Estimates from a network trained on simulations (not first-principles results)

- PdAuTe4 (space group C2/m): ML-r2SCAN+rVV10 intraband plasma frequency 5.8 eV
- Zr<sub>6</sub>Ga<sub>2</sub>Sn<sub>3</sub>GeOs (space group Cmcm): ML-r2SCAN, from the Fermi surface average plasma frequency 2.4 eV
- Ca3AlGaGe2 (space group Cc): ML-DFT-r2SCAN intraband plasma frequency 2.3 eV
- Nb<sub>2</sub>CuAs (space group P2<sub>1</sub>/m): ML-DFT-r2SCAN intraband plasma frequency 2.7 eV
- Y<sub>2</sub>ZrNbC<sub>4</sub> (space group P3): ML-DFT-r2SCAN intraband plasma frequency 2.7 eV
- Y2Re3Tc2Ge13 (space group I4mm): ML-DFT-r2SCAN intraband plasma frequency 1.8 eV
- Sc<sub>4</sub>Ge<sub>4</sub>Bi<sub>2</sub>Te<sub>7</sub>As<sub>4</sub> (space group P-6m2): ML-r2SCAN+rVV10 intraband plasma frequency 1.3 eV
- Ca<sub>2</sub>In<sub>3</sub>NiSn<sub>4</sub> (space group P4/mbm): ML-DFT-r2SCAN intraband plasma frequency 4.3 eV
- Nd<sub>5</sub>NiS<sub>4</sub> (space group C2/m): ML-DFT-r2SCAN intraband plasma frequency 2.4 eV
- U<sub>2</sub>Co<sub>2</sub>Ni<sub>2</sub>GaZn (space group Pm): ML-DFT-r2SCAN intraband plasma frequency 2.0 eV
- LaZn<sub>12</sub> (space group I4/mmm): ML-DFT-r2SCAN intraband plasma frequency 5.5 eV
- Ba<sub>8</sub>Sr<sub>12</sub>Zn<sub>15</sub>Ni<sub>2</sub>Au<sub>3</sub> (space group P1): ML-DFT-r2SCAN intraband plasma frequency 1.7 eV
- Hf<sub>4</sub>Ti<sub>8</sub>Ir<sub>3</sub>C<sub>3</sub>N<sub>6</sub> (space group P1): ML-DFT-r2SCAN intraband plasma frequency 3.1 eV
- Hf3PC2 (space group P63/mmc): an ML model of the bands' velocities (r2SCAN, with PBEsol's spin-orbit correction) Drude plasma frequency calculated with r2SCAN 4.2 eV
- Sr<sub>3</sub>La<sub>12</sub>Ga<sub>3</sub>Cu<sub>8</sub>Ru<sub>7</sub> (space group P4/nmm): ML-DFT-r2SCAN intraband plasma frequency 2.1 eV
- ZnNi<sub>3</sub>PAu (space group P1): ML-DFT-r2SCAN intraband plasma frequency 3.5 eV
- Mn<sub>2</sub>Ni<sub>2</sub>SbAsO<sub>12</sub> (space group P-31c): ML-r2SCAN+U intraband plasma frequency 1.3 eV
- Zr<sub>4</sub>CuSb (space group P4/mcc): ML-DFT-r2SCAN intraband plasma frequency 2.9 eV
- YPtB (space group P-6m2): ML-DFT-r2SCAN intraband plasma frequency 5.6 eV
- Ti<sub>13</sub>Cd<sub>2</sub>C<sub>5</sub> (space group R-3m): ML-DFT-r2SCAN intraband plasma frequency 2.1 eV
- CaCu<sub>4</sub>Ta<sub>8</sub> (space group I4/mmm): ML-r2SCAN, from the Fermi surface average plasma frequency 3.3 eV
- tetragonal In4NiZn (space group P4/mcc, no. 124): ML-DFT-r2SCAN intraband plasma frequency 6.7 eV
- La<sub>9</sub>MgIn<sub>2</sub> (space group P4/mmm): ML-DFT-r2SCAN intraband plasma frequency 2.9 eV
- Ba<sub>8</sub>RhPd<sub>5</sub> (space group I-4): ML-DFT-r2SCAN intraband plasma frequency 2.0 eV